Estimated by a model fitted to DFT

When I4/mcm Ta2Si(112) on R-3m Sb(01-15) is calculated with ML-predicted r2SCAN+rVV10, the work per unit area to separate the interface into two free surfaces is 2.67 J/m^2.
We ran ML-predicted r2SCAN+rVV10 on Al (001)/Zr-terminated CaZrO3 (010) (remark: this method failed a lab check: a work of adhesion's change between two substrates) and found that its reversible work per unit area to separate the interface into two free surfaces is 1.36 J/m^2.
When C2/m Nb6C5(110) on P4/mmm NbIr(100) is calculated with ML-predicted r2SCAN+rVV10, the work per unit area to separate the interface into two free surfaces is 4.82 J/m^2.
We ran ML-predicted r2SCAN+rVV10 on Pm-3m YAg(100) on Cmcm YGe3(021) and found that its work per unit area to separate the interface into two free surfaces is 2.8 J/m^2.
When Pm-3m LiTl(110) on P63/m Nb3S4(10-10) is calculated with ML-predicted r2SCAN+rVV10, the work per unit area to separate the interface into two free surfaces is 1.39 J/m^2.
When F-43m CuI(110) on Immm RbO(011) is calculated with ML-predicted r2SCAN+rVV10, the work per unit area to separate the interface into two free surfaces is 0.26 J/m^2.
When hexagonal ZrB2 (11-20)/monoclinic LuNbO4 (010) is calculated with ML-predicted r2SCAN+rVV10 (remark: this method failed a lab check: work of separation), the work per unit area to separate the interface into two free surfaces is 1.49 J/m^2.
When I4/mmm SrGa4(103) on F-43m CuI(100) is calculated with ML-predicted r2SCAN+rVV10 (remark: this method failed a lab check: work of separation), the work per unit area to separate the interface into two free surfaces is 0.68 J/m^2.
When trigonal Ge2Sb2Te5 (0001)/orthorhombic GeS (001) is calculated with ML-predicted r2SCAN+rVV10, the work per unit area to separate the interface into two free surfaces is 0.23 J/m^2.
We ran ML-predicted r2SCAN+rVV10 on cubic HfC (100)/cubic KHgF3 (100) (remark: this method failed a lab check: work of separation) and found that its work per unit area to separate the interface into two free surfaces is 2.43 J/m^2.
We ran ML-predicted r2SCAN+rVV10 on cubic GaP (110)/monoclinic CaGa4O7 (110) and found that its work per unit area to separate the interface into two free surfaces is 1.48 J/m^2.
When P6/mmm AlB2(0001) on P63/mmc Sc2O2S(0001) is calculated with ML-predicted r2SCAN+rVV10 (remark: this method failed a lab check: work of separation), the work per unit area to separate the interface into two free surfaces is 0.72 J/m^2.